{"compound": "Na(110) on Ta2O5(110) (B-type pentoxide structure)", "method": "ML-r2SCAN+rVV10 with HSE06 band edges", "n-SBH [eV]": 0.6}
{"compound": "Sc (0001)/Zr-terminated SrZrO3 (101) stack", "method": "ML-r2SCAN+rVV10 with HSE06 band edges", "n-SBH [eV]": 0.8}
{"compound": "Au (001)/AlN (10−10) stack", "method": "ML-r2SCAN+rVV10 with HSE06 band edges", "n-SBH [eV]": 3.4}
{"compound": "TiAl(101) on BaWO4(001) (scheelite structure)", "method": "ML-r2SCAN+rVV10 with HSE06 band edges", "n-SBH [eV]": 1.4}
{"compound": "CuZn (110)/SrO (001) stack", "method": "ML-r2SCAN+rVV10 with HSE06 band edges", "n-SBH [eV]": 2.5}
{"compound": "CuPd(110) on Sr-ended SrHfO3(010) (orthorhombic perovskite structure)", "method": "ML-r2SCAN+rVV10 with HSE06 band edges", "n-SBH [eV]": 3.0}
{"compound": "Ni (001)/LiCl (001) stack", "method": "ML-r2SCAN+rVV10 with HSE06 band edges", "n-SBH [eV]": 3.6}
{"compound": "Ga (010)/Hf-terminated SrHfO3 (010) stack", "method": "ML-r2SCAN+rVV10 with HSE06 band edges", "n-SBH [eV]": 2.4}